According to ML-DFT-r2SCAN, Ba2CaSe4Y (P2/m, monoclinic) (remark: without LO-TO splitting) has a highest optical phonon frequency at Γ of 204 cm^-1.